Calculated results with some random noise added

Crystal; Symmetry; Case; Functional; Result
3C-SiC; -; B at a site normally held by C and a vacancy on the C sublattice on neighbouring sites; approximate HSE06; position of the +1/0 level above the VBM 1.59 eV
monoclinic HfO2; P21/c; Sn_Hf substitution paired with yttrium in place of one hafnium atom; approximate HSE06; binding energy (positive if they attract) (Sn_Hf(-2) + Y_Hf(-1) → Sn_Hf–Y_Hf(-3)) -0.48 eV
α-quartz SiO2; -; substitutional As on the Si sublattice paired with substitutional F on the O sublattice; approximate HSE06; association energy for As_Si(-1) + F_O(+1) → As_Si–F_O(0) 4.16 eV